Estimated by a model fitted to DFT

Q: What does ML-r2SCAN+rVV10 give for a film of K(110) on YPO₄(100) (remark: this method failed a lab check: a work of adhesion's change between two substrates)?
A: The work of separation is 0.6 J/m².